# ML estimates for materials that may not exist (not calculations)

tetragonal Ga2Te5(121) on top of cubic MgO(100); ML-r2SCAN+rVV10 with HSE06 band edges; valence band discontinuity ΔEv (positive if higher in the film): 1.46 eV
tetragonal CuAlS2(110) on top of tetragonal HfSiO4(100); ML-r2SCAN+rVV10 with HSE06 band edges; valence band discontinuity ΔEv (positive if higher in the film): 3.62 eV
rhombohedral AlF3(10-14) on top of cubic Si(110), fit 3; ML-r2SCAN+rVV10 with HSE06 band edges; valence band discontinuity ΔEv (positive if higher in the film): -7.07 eV
cubic SrSe(100) on top of cubic PbS(100), fit 2; ML-r2SCAN+rVV10 with HSE06 band edges; valence band discontinuity ΔEv (positive if higher in the film): -0.97 eV
cubic CdTe(100) on top of cubic CeO2(111); ML-r2SCAN+rVV10 with HSE06 band edges; valence band discontinuity ΔEv (positive if higher in the film): 2.46 eV
rhombohedral Bi2Te2Se(0001) on top of orthorhombic GeS(100); ML-r2SCAN+rVV10 with HSE06 band edges; valence band discontinuity ΔEv (positive if higher in the film): -0.28 eV
trigonal MgO2H2(0001) on top of hexagonal AlN(0001)A; ML-r2SCAN+rVV10 with HSE06 band edges; valence band discontinuity ΔEv (positive if higher in the film): -1.90 eV
cubic SrZrO3(110) on top of tetragonal Bi2MgO6(101); ML-r2SCAN+rVV10 with HSE06 band edges; valence band discontinuity ΔEv (positive if higher in the film): 0.16 eV
cubic BN(110) on top of monoclinic ScTaO4(110); ML-r2SCAN+rVV10 with HSE06 band edges; valence band discontinuity ΔEv (positive if higher in the film): 1.63 eV
cubic TiPtGe(110) on top of tetragonal AgGaTe2(101); ML-r2SCAN+rVV10 with HSE06 band edges; valence band discontinuity ΔEv (positive if higher in the film): 0.19 eV
orthorhombic Gd3NbO7(100) on top of cubic MgS(100); ML-r2SCAN+rVV10 with HSE06 band edges (remark: 4f levels left out); valence band discontinuity ΔEv (positive if higher in the film): -1.59 eV
I4/mmm BaO2(001) on Pm-3m LaAlO3(110); ML-r2SCAN+rVV10 with HSE06 band edges; valence band discontinuity ΔEv (positive if higher in the film): 0.99 eV
orthorhombic Ca3VN3(001) on top of orthorhombic SrN6(001); ML-r2SCAN+rVV10 with HSE06 band edges; valence band discontinuity ΔEv (positive if higher in the film): 2.62 eV
F-43m AlP(110) on Immm Na2PtO2(001); ML-r2SCAN+rVV10 with HSE06 band edges; valence band discontinuity ΔEv (positive if higher in the film): -1.29 eV
F-43m ScNiSb(100) on P4mm PbTiO3(100), fit 2; ML-r2SCAN+rVV10 with HSE06 band edges; valence band discontinuity ΔEv (positive if higher in the film): 2.68 eV
P-4m2 HgCdTe2(100) [zincblende (110)] on R-3m CuInO2(01-12); ML-r2SCAN+rVV10 with HSE06 band edges; valence band discontinuity ΔEv (positive if higher in the film): 0.66 eV
monoclinic Al2O3(100) on top of tetragonal PbTiO3(100); ML-r2SCAN+rVV10 with HSE06 band edges; valence band discontinuity ΔEv (positive if higher in the film): -0.96 eV
orthorhombic Ag2BaSnSe4(010) on top of orthorhombic BeAl2O4(100); ML-r2SCAN+rVV10 with HSE06 band edges; valence band discontinuity ΔEv (positive if higher in the film): 3.18 eV
cubic ZnTe(110) on top of hexagonal CaP(10-10); ML-r2SCAN+rVV10 with HSE06 band edges; valence band discontinuity ΔEv (positive if higher in the film): -0.61 eV
F-43m SiC(100) on P63/mmc WS2(0001); ML-r2SCAN+rVV10 with HSE06 band edges; valence band discontinuity ΔEv (positive if higher in the film): -1.02 eV
rhombohedral NaInSe2(10-11) on top of orthorhombic CrSBr(001); ML-r2SCAN+rVV10 with HSE06 band edges; valence band discontinuity ΔEv (positive if higher in the film): 0.98 eV
P42/mnm Bi2MgO6(101) on Fm-3m Rb2S(110), fit 2; ML-r2SCAN+rVV10 with HSE06 band edges; valence band discontinuity ΔEv (positive if higher in the film): -1.07 eV
Pm-3m CsAu(100) on R-3 Y6WO12(01-12); ML-r2SCAN+rVV10 with HSE06 band edges; valence band discontinuity ΔEv (positive if higher in the film): 2.08 eV
rhombohedral KNdS2(10-14) on top of hexagonal GaN(11-20); ML-r2SCAN+rVV10 with HSE06 band edges (remark: 4f levels left out); valence band discontinuity ΔEv (positive if higher in the film): -0.16 eV
hexagonal BeO(10-10) on top of orthorhombic Sr2SnS4(100), fit 2; ML-r2SCAN+rVV10 with HSE06 band edges; valence band discontinuity ΔEv (positive if higher in the film): -2.26 eV
orthorhombic CaSO4(010) on top of SbMoO4(010) (C2/c); ML-r2SCAN+rVV10 with HSE06 band edges; valence band discontinuity ΔEv (positive if higher in the film): -2.43 eV
orthorhombic YF3(010) on top of SiO2(101) (I-42d); ML-r2SCAN+rVV10 with HSE06 band edges; valence band discontinuity ΔEv (positive if higher in the film): -1.25 eV
tetragonal SnF4(001) on top of cubic Si(100); ML-r2SCAN+rVV10 with HSE06 band edges; valence band discontinuity ΔEv (positive if higher in the film): -5.04 eV
monoclinic LiTa3O8(110) on top of orthorhombic LaGaO3(001); ML-r2SCAN+rVV10 with HSE06 band edges; valence band discontinuity ΔEv (positive if higher in the film): -0.83 eV
tetragonal ZrO2(100) on top of cubic BaSnO3(110); ML-r2SCAN+rVV10 with HSE06 band edges; valence band discontinuity ΔEv (positive if higher in the film): 0.03 eV
Fdd2 Sr3As4(010) on Pm-3m BaSnO3(100); ML-r2SCAN+rVV10 with HSE06 band edges; valence band discontinuity ΔEv (positive if higher in the film): 2.89 eV
hexagonal BeO(10-10) on top of trigonal HfSe2(0001); ML-r2SCAN+rVV10 with HSE06 band edges; valence band discontinuity ΔEv (positive if higher in the film): -2.49 eV